Learned estimates of DFT results for materials that may not exist (not first-principles results)

When La5Pt4Au [Immm] is calculated with ML-DFT-r2SCAN, the plasma energy ħω_p is 4.56 eV.

When YMgPd2 [Fm-3m] is calculated with ML-DFT-r2SCAN, the plasma energy ħω_p is 6.38 eV.